Values estimated by a neural network for possibly hypothetical materials:

compound, symmetry, system, theory, remark, result
Ni₇₉Fe₈Si₁₃ amorphous alloy (at.%), -, -, ML-r2SCAN, a learned potential made the glass; the modulus is about 15% above a fully relaxed glass's, Young's modulus 129 GPa
cubic indium mononitride, -, N vacancy, ML-r2SCAN with HSE06 band edges, further charges may be stable, transition level above valence band (+1/0) 0.49 eV
Nb₃Ga₂/diamond(110) interface, -, -, ML-r2SCAN, -, interface energy 4.08 J/m²
Cu₂HgSiSe₂S₂, Fmm2, substitutional P on the Se site, ML-DD-RSH-CAM, further charges may be stable, transition level above valence band (0/-1) 0.88 eV
InAl₃P₄, Pmn2₁, -, ML-HSE06, -, estimated band gap 2.50 eV
Rb2KIrO6, Fm-3m, -, ML-r2SCAN, -, hole mass 6.8 m_e
Lu3Pd2Ge3, Cmcm, -, ML-r2SCAN, -, bulk modulus 109 GPa
K₂CrO₃(SO₄), P2₁/c, -, ML-r2SCAN, -, estimated band gap 2.86 eV
a-Si₀.₆₉Hf₀.₃₁O₁.₇₁N₀.₁₉, -, -, ML-r2SCAN+rVV10, a learned potential made the glass, Young's modulus 90 GPa
In3Ge2Sb3Au2, Fmm2, (001) surface, ML-r2SCAN, -, surface energy 0.45 J/m²
GdSc₃O₆, Ia3̄, (111) surface, ML-r2SCAN+U, -, surface energy 1.02 J/m²
Y2ZnS4, Fd-3m, -, ML-HSE06, -, estimated band gap 1.55 eV
Pt40IrTe32, Pm, -, ML-r2SCAN, -, estimated band gap 0.00 eV
RhTe₂/ML SnS, -, -, ML-r2SCAN+rVV10, -, unrelaxed work of separation 0.40 J/m²
K0.5Ag0.5NbO3/LaGa0.75Sc0.25O3 on LaScO3(001), -, -, an ML model of a dielectric-dependent hybrid+SOC, this method failed a lab check, hole barrier from the first layer into the second 0.43 eV
β-BaVSi₂O₇, -, -, ML-r2SCAN+U, -, hole mass 16.6 m_e
Fe(110)/orthorhombic perovskite-type SrHfO₃(001) stack, -, -, ML-r2SCAN+rVV10 with HSE06 band edges, -, electron barrier 1.64 eV
Ta₂MoSi, P4₂/nbc, (110) surface, ML-r2SCAN, -, work function 4.21 eV
"a-HfO₂–Ta₂O₅–ZrO₂–Al₂O₃ (61.9 mol% HfO₂, 27.1 mol% Ta₂O₅, 9 mol% ZrO₂, 1.9 mol% Al₂O₃)", -, -, ML-r2SCAN+rVV10, a learned potential made the glass, density 8.34 g/cm³
ThONH, Pnma, -, ML-r2SCAN+rVV10, -, mean lattice thermal conductivity with one isotope of each element at 300 K by the Boltzmann equation in r2SCAN 9.4 W/(m K)
Rb₂CuZr₂S₆, P31m, -, ML-r2SCAN+rVV10, -, estimated band gap 0.00 eV
1T-TaSe₂/ML BiOBr, -, -, ML-r2SCAN+rVV10 with HSE06 band edges, this method failed a lab check, electron barrier 0.17 eV
crystalline HfNbN2 on amorphous SiO2, -, -, ML-r2SCAN, a learned potential made the glass, unrelaxed work of separation 0.48 J/m²
MnTiRe, P4/nmm, (001) surface, ML-r2SCAN, -, surface energy 1.89 J/m²